Estimated by a model fitted to DFT

At the ML-r2SCAN level, the Zn_Zr–V_Zr complex in charge state -6 in ZrO2 (P21/c) (monoclinic) shows a diffusion barrier of 2.19 eV.
At the ML-predicted HSE06 level, interstitially diffusing Sb [+1] in θ-Al2O3 shows an energy barrier for diffusion (excluding formation) of 0.5 eV.
According to ML-r2SCAN, Nb hopping via vacancies in La2O3 (P-3m1) (hexagonal, on La's site, paired with a vacancy of La, charge -3) has a diffusion barrier of 1.86 eV.
At the surrogate r2SCAN level, Cl_O with a neighbouring V_O with charge +3 in bixbyite Y2O3 shows a migration enthalpy of 1.71 eV.
At the estimated r2SCAN level, Ta on the Ga site paired with a Ga vacancy, q = -1 in GaN (P63mc) (wurtzite) shows an energy barrier for diffusion (excluding formation) of 2.64 eV.
According to estimated r2SCAN, the -1 state of S_Si–V_Si pair in SiC (P63mc) (4H) has a migration enthalpy of 4.8 eV.
At the estimated r2SCAN level, Cr migration by the interstitial mechanism in WS2 (P63/mmc) (bulk 2H, charge +2) shows a migration enthalpy of 0.9 eV.
According to estimated HSE06, Cl_As with a neighbouring V_As in charge state +1 in GaAs (F-43m) (zinc-blende) has a migration enthalpy of 2.51 eV.